{"compound": "Ti2N2S", "space_group": "P6_3/mmc", "method": "ML-DFT (r2SCAN)", "remark": "without LO-TO splitting", "top zone-centre optical mode [cm-1]": 684}
{"compound": "Ag(111) on La2SiO5(−101) (X1 oxyorthosilicate structure)", "method": "ML-r2SCAN+rVV10 with HSE06 band edges", "Schottky barrier to the conduction band [eV]": 3.0}
{"compound": "Y4Pt", "space_group": "R-3m", "method": "ML-DFT (r2SCAN)", "plasma energy [eV]": 2.2}
{"compound": "NbNi", "space_group": "Pmma", "method": "ML-DFT (r2SCAN)", "compression modulus [GPa]": 207}
{"compound": "F-43m SiC(110) on F-43m InP(110)", "method": "ML-r2SCAN+rVV10 with HSE06 band edges", "valence band step from the substrate to the film [eV]": -0.6}
{"compound": "(Al2O3)0.89(Ta2O5)0.11 glass", "method": "ML-r2SCAN+rVV10", "remark": "a learned potential made the glass", "modulus of elasticity in tension [GPa]": 157}
{"compound": "ordered Ba0.25Sr0.75ZrO3", "space_group": "I4mm", "method": "ML-DFT (r2SCAN)", "effective mass of holes [mₑ]": 2.4}
{"compound": "Li2RaSe2", "space_group": "I4/mmm", "system": "(100) surface, from the bulk band edges", "method": "ML-r2SCAN+rVV10", "VBM depth below vacuum [eV]": 4.8}
{"compound": "Ba2TiTlP2S2", "space_group": "P6_3/mmc", "method": "ML-DFT (r2SCAN)", "compression modulus [GPa]": 55}
{"compound": "(Y2O3)0.359(SiO2)0.473(La2O3)0.168 glass", "method": "ML-DFT (r2SCAN)", "remark": "a learned potential made the glass", "formation energy per atom [eV atom⁻¹]": -3.5}
{"compound": "ZrAl4C4", "space_group": "P-3m1", "system": "neutral vacant Al site (Va_Al), Al-rich", "method": "ML-DFT (r2SCAN)", "formation enthalpy [eV]": 3.9}
{"compound": "dibismuth tritelluride (Bi2Te3)", "space_group": "R-3m", "system": "C at the Te position (C_Te)", "method": "ML-hybrid DFT (HSE06)", "remark": "further charges may be stable", "(0/−1) level relative to the valence band maximum [eV]": 0.2}
{"compound": "Sr21Ca14NdMg7", "space_group": "P-3m1", "method": "ML-DFT (r2SCAN)", "remark": "4f levels left out", "estimated VBM–CBM gap [eV]": 0.0}
{"compound": "crystalline Ti3ScN4 on amorphous HfO2, interfacial oxygen 7 nm⁻²", "method": "ML-DFT (r2SCAN)", "remark": "a learned potential made the glass", "unrelaxed work of separation [J/m^2]": 4.6}
{"compound": "melilite-type Ba2MgGe2O7", "system": "Sb at the Ge position (Sb_Ge)", "method": "ML-hybrid DFT (HSE06)", "remark": "further charges may be stable", "(+1/0) level relative to the valence band maximum [eV]": 3.5}
{"compound": "perovskite CaSnO3(001)/orthorhombic AlGaN2(100) [wurtzite (11-20)] interface, coincidence cell 3", "method": "ML-r2SCAN+rVV10", "remark": "this method failed a lab check", "W_sep [J/m^2]": 3.0}
{"compound": "OsO2 on Cd2SeTe(110)", "method": "ML-r2SCAN with HSE06 band edges", "remark": "this method failed a lab check", "Schottky barrier to the conduction band [eV]": 0.2}
{"compound": "Lu4TiGe2O12", "space_group": "C2/m", "system": "temperature: 300", "method": "ML-DFT (r2SCAN)", "direction-averaged phonon thermal conductivity of the isotopically pure crystal at room temperature from the Boltzmann transport equation with r2SCAN [W m⁻¹ K⁻¹]": 10}
{"compound": "Fe2Sc4O9", "space_group": "P-3c1", "system": "(0001) surface plane", "method": "ML-r2SCAN+U", "VBM depth below vacuum [eV]": 5.0}
{"compound": "2L-WAg2S4", "method": "ML-r2SCAN+rVV10", "remark": "this method failed a lab check", "work of separation W_sep [J/m^2]": 0.24}
{"compound": "NbGe2 on In2AsP(110)", "method": "ML-r2SCAN with HSE06 band edges", "remark": "this method failed a lab check", "Schottky barrier to the conduction band [eV]": -0.1}
{"compound": "SrCuSi", "space_group": "Pnma", "system": "(210) surface plane", "method": "ML-r2SCAN+rVV10", "workfunction [eV]": 3.1}
{"compound": "Sr3Pd2P4", "space_group": "C2/m", "method": "ML-DFT (r2SCAN)", "compression modulus [GPa]": 76}
{"compound": "HgMgTe (Hg content 31.25%)/Hg0.375Cd0.625Se0.5625Te0.4375 on a (001) CdTe substrate", "method": "ML-HSE06 with spin–orbit coupling", "remark": "this method failed a lab check", "conduction band step from the first layer to the second layer [eV]": -1.0}
{"compound": "ordered Na0.5Rb0.5YSe2", "space_group": "P2_12_12_1", "method": "ML-r2SCAN+rVV10", "effective mass of holes [mₑ]": 0.9}
{"compound": "Ba11Te4Ti10O35", "space_group": "I4", "system": "(001) surface plane", "method": "ML-DFT (r2SCAN)", "E_surf [J/m^2]": 0.4}
{"compound": "cubic Y3Al5O12(110)/cubic CsH(100) interface", "method": "ML-r2SCAN+rVV10", "remark": "this method failed a lab check", "W_sep [J/m^2]": 1.3}
{"compound": "rock-salt LiI(100)/cubic LaP(100) stack", "method": "ML-r2SCAN+rVV10 with HSE06 band edges", "valence band step from the substrate to the film [eV]": -1.9}
{"compound": "Ni3Co on amorphous ZrO2", "method": "ML-DFT (r2SCAN)", "remark": "a learned potential made the glass", "unrelaxed work of separation [J/m^2]": 2.0}
{"compound": "Al7GaN8", "space_group": "P3m1", "method": "an ML model of an optimally tuned hybrid", "estimated VBM–CBM gap [eV]": 6.0}
{"compound": "garnet-type LLGG", "method": "ML-DFT (r2SCAN)", "low-frequency dielectric constant": 14}
{"compound": "MgZnSn2Sb4", "space_group": "I-4", "method": "ML-HSE06 with spin–orbit coupling", "effective mass of holes [mₑ]": 0.27}